Neural-network predictions for real and hypothetical materials:

tetragonal KLaGe2Se7 (P4/nbm) by ML-HSE06+D3 => estimated band gap 1.9 eV